Estimates from a network trained on simulations for materials that may not exist:

ML-r2SCAN run on monoclinic YbLa4CaO6(11-1) surface (Cm, #8) finished: vacuum work function = 2.62 eV
ML-r2SCAN run on tetragonal In2ON(001) surface (I4_1/amd, #141) finished: vacuum work function = 3.62 eV